## BiSb24As7S48 (Cm, no. 8)
ML-r2SCAN+D4 results
predicted band gap E_g: 1.4 eV

## hafnium nickel tin (HfNiSn) (F-43m, no. 216)
ML-HSEsol results
static k value: 21

## Ba2Ir3PdAl4 (P-4m2)
ML-r2SCAN meta-GGA results
bulk modulus: 90 GPa

## matlockite-type samarium oxychloride, T = 300 K
ML-r2SCAN meta-GGA results
isotopically pure lattice thermal conductivity: 6 W/m-K

## Ag2GeMo2S3 (Pm, no. 6), Ge–S antisite pair, charge: 0
ML-r2SCAN meta-GGA results
formation energy of a pair of neighbouring anti-site defects: 1.5 eV

## CdLa2BaO5 (I4/mcm, no. 140), La antisite on the Ba site, growth conditions giving the lowest defect formation energy
ML-r2SCAN with HSE06 band edges results
remark: further charges may be stable
defect formation enthalpy with the Fermi energy at midgap: 0.3 eV

## SnAl2O5 (Cmcm, no. 63), missing Sn atom
ML-r2SCAN with HSE06 band edges results
remark: further charges may be stable
(+1/0) charge transition level above the VBM: 1.5 eV

## Ca2Ge3O8 (C2/m, no. 12)
ML-r2SCAN+U results
remark: without LO-TO splitting
highest Γ-point phonon frequency: 733 cm-1